Surrogate-model predictions

At the surrogate HSE06 level, the first-neighbour pair formed by one K atom in place of a host Hf atom and In on the Hf sublattice in monoclinic HfO2 shows an association energy for In_Hf(0) + K_Hf(+1) → In_Hf–K_Hf(+1) of 0.68 eV.